Predictions of a model fitted to DFT (not calculations):

| compound | space group | system | functional | result |
|---|---|---|---|---|
| trigonal SrHg2Sb2 | P-3m1, trigonal | - | ML-r2SCAN | smallest eigenvalue of the unscreened plasma frequency tensor 1.00 eV |
| TaWIr2 | P4/mmm | - | ML-r2SCAN | elastic stiffness constant C44 200.1 GPa |
| trigonal BaSr2In3Cu3Pd3 | P3m1, trigonal | - | ML-r2SCAN | absorption cross section per unit volume of a small sphere in water from 700 to 1350 nm 5.33 μm²/μm³ |
| monoclinic Sr3BiGaO6 | P2_1/c, monoclinic | temperature: 300 K | ML-r2SCAN | four-phonon percentage of the total scattering rate of heat-carrying phonons 6.9 |